1. CrPSe3S in #12: ML-r2SCAN and r2SCAN+rVV10 static k value 10.2
2. LaV3O7 in Pmmn: ML-PBEsol+U (remark: without LO-TO splitting) maximum zone-center phonon frequency (no LO-TO splitting) 896 cm⁻¹